Compound, Space group, Functional, Remark, Result
RuSb2(110) (Pnnm) on an YAlO3(100) (Pnma) substrate, -, ML-r²SCAN+rVV10 with HSE06 band edges, -, valence band offset ΔEv (positive if lower in YAlO3) 3.4 eV
amorphous SiO2/HfO2 with an oxide layer of 75% P and 25% La, -, ML-r2SCAN, a learned potential made the glass; this method failed a lab check; the HfO2 is largely crystalline, Vt shift -0.54 V
BiAsSe3, P42/mnm, ML-r²SCAN+rVV10, -, average electron effective mass 0.19 m_e
Zr9CoCu3S6, Pmc21, ML-r²SCAN+rVV10, -, predicted electronic band gap 0.0 eV